Approximate values from a learned model:

ML-HSE06 hybrid DFT run on Tm2Ge2O7 [P41212], interstitial O (remark: further charges may be stable; 4f levels left out) finished: transition level above valence band (+1/0) = 1.36 eV
ML-r2SCAN+rVV10 run on PtF₄(100) [Fdd2] covered by LaRh₂(110) [Fd-3m], fit 2 (remark: this method failed a lab check) finished: work of separation = 4.35 J/m²
ML-r2SCAN+rVV10 run on amorphous Si44Nb56 at 1.956 g/cm³ (remark: a learned potential made the glass) finished: Young's modulus = 167 GPa
ML-r2SCAN meta-GGA run on TiNi contact on InGaP₂(110) finished: interface energy = -0.32 J/m²
ML-r2SCAN meta-GGA run on tetragonal CaPd₄Ga₈ [I4/mmm] finished: estimated band gap = 0.00 eV
ML-r2SCAN meta-GGA run on MgZr3NiSn3Ge4 [P-62m] finished: bulk modulus = 96 GPa
ML-r2SCAN meta-GGA run on monoclinic Sr₂Pd₃Ge₉ [C2/c] finished: energy of formation = -0.39 eV per atom
ML-r2SCAN+rVV10 run on a-Si₃₁B₅.₄Mg₂.₃O₃₉.₂N₂₂.₁ (remark: a learned potential made the glass) finished: Young's modulus = 116 GPa
ML-r2SCAN+rVV10 run on bilayer of Mn₃S₄ (remark: this method failed a lab check) finished: work of separation = 0.434 J/m²
ML-HSE06 hybrid DFT run on Ba2La2O5 [C2/m] finished: estimated band gap = 4.23 eV
ML-r2SCAN+rVV10 with HSE06 band edges run on TiN(001) on zircon-structured YPO₄(100) finished: electron barrier = 2.50 eV
ML-r2SCAN meta-GGA run on monoclinic Ca₃MgZn₃ [C2/m], (13-3) facet finished: surface energy = 0.70 J/m²
ML-HSE06, on the structure from r2SCAN+U run on orthorhombic RbAl₃P₆O₂₀ [C222₁] finished: electronic permittivity in HSE06 = 2.31
ML-r2SCAN meta-GGA run on cubic Cu₆TaSb [Pm-3], (221) facet finished: work function = 4.47 eV
ML-r2SCAN with HSE06 band edges run on Ti₂Ga₃ contact on AlSb(001) (remark: this method failed a lab check) finished: electron barrier = 0.96 eV
ML-r2SCAN+rVV10 run on a-P₂₅.₅Sc₅.₂O₆₄.₄N₄.₈ (remark: a learned potential made the glass) finished: Young's modulus = 62 GPa